# Properties predicted by machine learning for materials that may not exist (not calculations)

ML-r²SCAN+U shifted to the HSE06 gap run on Fe4MgSr7Sb4O24 [P2_1/c, #14] finished: long-wavelength Δn = 0.0109
ML-r²SCAN shifted to the HSE06 gap run on Ce2AsSN [P3m1] finished: long-wavelength Δn = 0.135
ML-r²SCAN+rVV10 shifted to the HSE06 gap run on thallium cadmium lead chloride Tl2CdPbCl6 [R-3, #148] finished: long-wavelength Δn = 0.031
ML-r²SCAN shifted to the HSE06 gap + SOC run on SrN2Cl2 [C2/m, #12] finished: long-wavelength Δn = 0.087
ML-r²SCAN shifted to the HSE06 gap run on NpLiGeSe2O9 [R-3m, #166] finished: long-wavelength Δn = 0.074
ML-r²SCAN shifted to the HSE06 gap run on Mg3SnC4O12 [R32, #155] finished: long-wavelength Δn = 0.177
ML-r²SCAN+rVV10 shifted to the HSE06 gap run on MoW3Te6S2 [P2_1, #4] finished: long-wavelength Δn = 0.82
ML-r²SCAN+U+rVV10 shifted to the HSE06 gap run on cesium tin bromide CsSn2Br7 [P2/c, #13] finished: long-wavelength Δn = 0.056
ML-r²SCAN shifted to the HSE06 gap run on NaOsW2O8 [I-4] finished: long-wavelength Δn = 0.236
ML-r²SCAN+U shifted to the HSE06 gap run on strontium barium vanadium oxide SrBaVO4 [Cc, #9] finished: long-wavelength Δn = 0.073
ML-r²SCAN+rVV10 shifted to the HSE06 gap run on Ba2TeS [R-3m, #166] finished: long-wavelength Δn = 0.0076
ML-r²SCAN+rVV10 shifted to the HSE06 gap run on Cd4Si2Te9Au4S [Pnnm, #58] finished: long-wavelength Δn = 0.163
ML-r²SCAN+rVV10 shifted to the HSE06 gap run on CaNaSeCl [R3m, #160] finished: long-wavelength Δn = 0.0239
ML-r²SCAN+rVV10 shifted to the HSE06 gap run on cesium bismuth indium bromide CsBiIn2Br6 [P-1, #2] finished: long-wavelength Δn = 0.078
ML-r²SCAN+rVV10 shifted to the HSE06 gap run on O14H16P2S4 [C2/c] finished: long-wavelength Δn = 0.103
ML-r²SCAN+rVV10 shifted to the HSE06 gap run on SeI3Cl [Pmn2_1, #31] finished: long-wavelength Δn = 0.73
ML-r²SCAN+U shifted to the HSE06 gap run on strontium iron ruthenium oxide SrFeRuO6 [P312, #149] finished: long-wavelength Δn = 0.40
ML-r²SCAN+U shifted to the HSE06 gap run on LiNiBO3 [P1] finished: long-wavelength Δn = 0.080
ML-r²SCAN shifted to the HSE06 gap run on Zr4LiNaK3Cs3O12 [C2/m, #12] finished: long-wavelength Δn = 0.049
ML-r²SCAN+rVV10 shifted to the HSE06 gap run on rubidium sodium calcium sulfide RbNaCa3S4 [Cm, #8] finished: long-wavelength Δn = 0.0199
ML-r²SCAN+rVV10 shifted to the HSE06 gap run on C15H17Sb5P2 [Pbcn, #60] finished: long-wavelength Δn = 0.241
ML-r²SCAN+rVV10 shifted to the HSE06 gap run on HgCdSc2Li2Te6 [P1, #1] finished: long-wavelength Δn = 0.114
ML-r²SCAN shifted to the HSE06 gap run on RhGeSe [P2_1/c, #14] finished: long-wavelength Δn = 0.35
ML-r²SCAN+rVV10 shifted to the HSE06 gap run on strontium tin sulfide Sr5SnS6 [C2/m, #12] finished: long-wavelength Δn = 0.0020
ML-r²SCAN shifted to the HSE06 gap run on calcium zirconium tungsten oxide CaZrWO6 [P-1, #2] finished: long-wavelength Δn = 0.115
ML-r²SCAN+rVV10 shifted to the HSE06 gap run on cesium sodium uranium selenide CsNaUSe3 [Cmcm, #63] finished: long-wavelength Δn = 0.201
ML-r²SCAN shifted to the HSE06 gap run on cesium beryllium oxide Cs2BeO2 [C2/m, #12] finished: long-wavelength Δn = 0.053
ML-r²SCAN+rVV10 shifted to the HSE06 gap run on As5Te7Cl [Cm, #8] finished: long-wavelength Δn = 1.00
ML-r²SCAN+U shifted to the HSE06 gap run on KSc3O5 [R3m] finished: long-wavelength Δn = 0.054
ML-r²SCAN shifted to the HSE06 gap run on barium potassium zirconium fluoride BaK2ZrF8 [P2/m, #10] finished: long-wavelength Δn = 0.0201
ML-r²SCAN+rVV10 shifted to the HSE06 gap run on lithium lanthanum protactinium selenide Li2La2PaSe6 [C2/m, #12] finished: long-wavelength Δn = 0.160
ML-r²SCAN shifted to the HSE06 gap run on KAlGe3O8 [P-1] finished: long-wavelength Δn = 0.0167